ML-r2SCAN+U predicts that Sr₅Cu₂NiO₉ in P4₂/mnm has an incompressibility of 112 GPa.
ML-r²SCAN predicts that KNaTeO₃·3H₂O in P31c has an incompressibility of 27.9 GPa.
ML-r2SCAN+rVV10 predicts that MgZrTe₂IBr in P3m1 has an incompressibility of 23.3 GPa.
ML-r²SCAN predicts that Na₇Sc₁₆N₂₄ in Pmmm has an incompressibility of 122 GPa.